Formula	Symmetry	Case	Method	Ionization potential [eV]
(111)-oriented Y3InN4 surface	No. 12	from the bulk band edges	ML-r2SCAN	3.64
(22-1)-oriented MgAl2Se4 surface	No. 12	from the bulk band edges	ML-r2SCAN	5.85
(100)-oriented Sr3AlO4F surface	No. 140	from the bulk band edges	ML-r2SCAN	3.29
YInO3	Pnma	(001) surface, from the bulk band edges	ML-HSE06	6.40
(110)-oriented MgCoCrO4 surface	No. 91	from the bulk band edges	ML-r2SCAN	5.00
(100)-oriented Sr2CdWO6 surface	No. 87	from the bulk band edges	ML-r2SCAN	6.39
VO2	Pca21	(010) surface, from the bulk band edges	ML-r2SCAN+U	6.54
(01-1)-oriented Cu4P3Te4 surface	No. 2	from the bulk band edges	ML-r2SCAN	4.94
(101)-oriented Sc2GeSe4 surface	No. 62	from the bulk band edges	ML-HSE06	5.56
YAP (yttrium monoaluminate)	-	(111) facet, from the bulk band edges	ML-r2SCAN	7.15
CaYb2O4	Pnma	(101) surface, from the bulk band edges	ML-HSE06	5.93
C16H23N3O6	P1	(323) surface, from the bulk band edges	ML-HSE06	6.14
(010)-oriented RaGa4As10P2 surface	No. 62	from the bulk band edges	ML-r2SCAN	4.37
(110)-oriented RbK2Ni2F7 surface	No. 139	from the bulk band edges	ML-r2SCAN+U	7.51
(101)-oriented aluminum orthotantalate surface	No. 12	from the bulk band edges	ML-HSE06	8.27
(001)-oriented SnO2Se2Cl8 surface	No. 15	from the bulk band edges	ML-HSE06	8.10